Estimated by a model fitted to DFT

Crystal  Method  Remark  Ideal work of separation [J/m^2]
scheelite-structured SrMoO$_{4}$(001)/Ir(111) interface  estimated r²SCAN+rVV10  this method failed a lab check: a work of adhesion's change between two substrates  0.83
PbBrF(001) covered by BAs(100)  estimated r²SCAN+rVV10  -  0.29
Sr-terminated orthorhombic perovskite-structured SrZrO$_{3}$(101)/Be(0001) interface  estimated r²SCAN+rVV10  this method failed a lab check: a work of adhesion's change between two substrates  0.97
C2/m Lu2Si2O7(110) on I-42d CuInSe2(101)  estimated r²SCAN+rVV10  -  0.4
fluorite-structured NiSi$_{2}$(111)/Na(110) interface  estimated r²SCAN+rVV10  this method has passed no lab check, and failed one on pairs that react  1.46
Pa(101) covered by Cr$_{5}$B$_{3}$(112)  estimated r²SCAN+rVV10  -  4.78
Bi$_{2}$In$_{4}$S$_{9}$(001) covered by RuB$_{2}$(110)  estimated r²SCAN+rVV10  this method failed a lab check: work of separation  1.75
MgPSe$_{3}$(0001) covered by Pd$_{3}$Sn(111)  estimated r²SCAN+rVV10  this method failed a lab check: work of separation  0.63